A fitted model's guesses for real and hypothetical materials (not calculations).

We ran ML-r²SCAN+rVV10 with HSE06 band edges on rock salt-type LiCl(110) with a Ni(111) overlayer and found that its Schottky barrier Φ_n is 3.70 eV.
We ran ML-DFT (r2SCAN) on ordered Hg0.25Mg0.75Te (space group I-42m) and found that its high-frequency dielectric constant ε_∞ (r2SCAN) is 6.20.
When amorphous Ge11Se89 is calculated with ML-hybrid DFT (HSE06) (remark: a learned potential made the glass), the estimated band gap E_g excluding band-tail states is 2.30 eV.
When LiScZrS4 (space group Imma) is calculated with ML-r²SCAN+rVV10, the compression modulus is 60 GPa.